Estimates for ideal, clean interfaces

| Crystal | Theory | Remark | Interfacial work of separation [J m-2] |
|---|---|---|---|
| film of Cu(111) on WC(10-10) | estimated r²SCAN+rVV10 | - | 3.62 |
| Pm-3m NbO(100) on I4/mmm TiH2(112) | estimated r²SCAN+rVV10 | - | 3.62 |
| Pm-3m Ba3SnO(100) on Pm-3m LaSn3(100) | estimated r²SCAN+rVV10 | - | 1.42 |
| film of InTe(100) on YGe(001) | estimated r²SCAN+rVV10 | - | 1.05 |
| film of YTaO₄(001) on AlAs(110) | estimated r²SCAN+rVV10 | - | 1.25 |
| I4/mmm In(110) on Cmcm ZrSi2(021) | estimated r²SCAN+rVV10 | - | 1.36 |
| film of Ga(111) on TbPO₄(100) | estimated r²SCAN+rVV10 | this method failed a lab check: work of separation | 0.67 |
| film of LuS(100) on PdSi(101) | estimated r²SCAN+rVV10 | - | 1.89 |
| film of LaCd(110) on Cu₃VS₄(110) | estimated r²SCAN+rVV10 | this method failed a lab check: work of separation | 1.87 |
| Pnma CsPbBr3(010) on P-3m1 CaZn2As2(10-11) | estimated r²SCAN+rVV10 | - | 0.52 |
| film of Nb₂B₃(010) on monoclinic HfO₂(11-1) | estimated r²SCAN+rVV10 | this method failed a lab check: work of separation | 2.13 |
| film of MgB₂(10-11) on SrSn(111) | estimated r²SCAN+rVV10 | - | 1.23 |